Pd5In (C2/m), In and Pd on each other's sites, charge: 0 by ML-r2SCAN => swap energy ΔE_swap for two nearby atoms 0.57 eV
SrIr4PbGe2Si2 (P4/mmm), Ge and Pb on each other's sites, charge: 0 by ML-r2SCAN => swap energy ΔE_swap for two nearby atoms 1.44 eV
S2SmTaO6 (Fm-3m), Sm and Ta on each other's sites, charge: 0 by ML-r2SCAN => swap energy ΔE_swap for two nearby atoms 3.79 eV
BaMgGe (P4/nmm), Mg and Ge on each other's sites, charge: 0 by ML-r2SCAN => swap energy ΔE_swap for two nearby atoms 3.07 eV
MgPd14Sb (P4/mmm), Sb and Pd on each other's sites, charge: 0 by ML-r2SCAN => swap energy ΔE_swap for two nearby atoms 0.88 eV
SiSe2 (I-42d), Si and Se on each other's sites, charge: 0 by ML-r2SCAN+rVV10 => swap energy ΔE_swap for two nearby atoms 4.61 eV
Gd2MgO4 (P21/m), Mg and Gd on each other's sites, charge: 0 by ML-r2SCAN => swap energy ΔE_swap for two nearby atoms 1.13 eV
CaTiO3 (R-3), Ca and Ti on each other's sites, charge: 0 by ML-r2SCAN+U => swap energy ΔE_swap for two nearby atoms 2.36 eV
ordered Ga0.5Al0.5Sb (R3m), Al and Ga on each other's sites, charge: 0 by ML-r2SCAN => swap energy ΔE_swap for two nearby atoms -0.03 eV
SrZnBe2F8 (P1), Sr and Be on each other's sites, charge: 0 by ML-r2SCAN => swap energy ΔE_swap for two nearby atoms 2.99 eV
Ru2HfGe (Fm-3m), Ru and Ge on each other's sites, charge: 0 by ML-r2SCAN => swap energy ΔE_swap for two nearby atoms 3.57 eV
Ag2ZnSiS4 (I-42m), Ag and Zn on each other's sites, charge: 0 by ML-r2SCAN => swap energy ΔE_swap for two nearby atoms 0.24 eV
MoPdGe (P-62m), Pd and Mo on each other's sites, charge: 0 by ML-r2SCAN => swap energy ΔE_swap for two nearby atoms 0.79 eV
NbNi3 (I4/mmm), Ni and Nb on each other's sites, charge: 0 by ML-r2SCAN => swap energy ΔE_swap for two nearby atoms 2.39 eV
CaZr4Y8 (I4/mmm), Y and Zr on each other's sites, charge: 0 by ML-r2SCAN => swap energy ΔE_swap for two nearby atoms 0.22 eV
PdPt3 (P4/mmm), Pd and Pt on each other's sites, charge: 0 by ML-r2SCAN => swap energy ΔE_swap for two nearby atoms 0.12 eV